Values estimated by a neural network

| compound | functional | remark | valence band lineup (first layer measured from the second layer) [eV] |
|---|---|---|---|
| In0.25Al0.1875Ga0.5625As/Ge heterostructure (substrate: GaAs(110)) | ML-HSE06 with spin–orbit coupling | this method failed a lab check | -0.56 |
| In0.9375Ga0.0625P/In0.6875Al0.3125As on In0.4375Al0.5625As0.375P0.625(001) | ML-HSE06 with spin–orbit coupling | this method failed a lab check | -0.40 |
| GaSb/Ge heterostructure (substrate: AlSb(110)) | ML-HSE06 with spin–orbit coupling | this method failed a lab check | -0.18 |
| In0.625Al0.1875Ga0.1875As/In0.0625Al0.9375As on InAs(001) | ML-HSE06 with spin–orbit coupling | this method failed a lab check | 0.17 |
| GaAs/Ga0.0625Al0.9375P heterostructure (substrate: GaP(001)) | ML-HSE06 with spin–orbit coupling | this method failed a lab check | 1.30 |
| CdTe/Cd0.5625Mg0.4375Te on MgS0.125Se0.0625Te0.8125(001) | ML-HSE06 with spin–orbit coupling | this method failed a lab check | 0.33 |
| AlAs/GaAs0.5625P0.4375 on GaAs(001) | ML-HSE06 with spin–orbit coupling | this method failed a lab check | -0.46 |
| In0.5625Ga0.4375As/InP0.5Sb0.5 on In0.5625Ga0.4375As(110) | ML-HSE06 with spin–orbit coupling | this method failed a lab check | -0.53 |
| Sn0.0625Si0.9375/Ge0.65625Si0.34375 heterostructure (substrate: Si0.8125Ge0.1875(001)) | ML-HSE06 with spin–orbit coupling | this method failed a lab check | -0.43 |
| GaSb0.375As0.625/MgS heterostructure (substrate: In0.05Ga0.95As(001)) | ML-HSE06 with spin–orbit coupling | this method failed a lab check | 2.54 |
| In0.1875Al0.8125Sb/In0.75Al0.25As0.5625Sb0.4375 on GaAs(001) | ML-HSE06 with spin–orbit coupling | this method failed a lab check | 0.14 |
| Al0.625In0.375P/Ga0.625In0.375P heterostructure (substrate: GaAs(001)) | ML-HSE06 with spin–orbit coupling | this method failed a lab check | -0.35 |
| In0.3125Ga0.6875As0.0625Sb0.9375/In0.5625Ga0.4375Sb on GaSb(001) | ML-HSE06 with spin–orbit coupling | this method failed a lab check | -0.11 |
| GaSb0.875As0.125/MgSe0.6875S0.3125 heterostructure (substrate: InAs(110)) | ML-HSE06 with spin–orbit coupling | this method failed a lab check | 2.38 |
| GaAs/Al0.6875Ga0.3125As0.5Sb0.5 heterostructure (substrate: InP(001)) | ML-HSE06 with spin–orbit coupling | this method failed a lab check | 0.09 |
| Ga0.9375Al0.0625Sb/AlSb0.75As0.25 heterostructure (substrate: InP(001)) | ML-HSE06 with spin–orbit coupling | this method failed a lab check | 0.64 |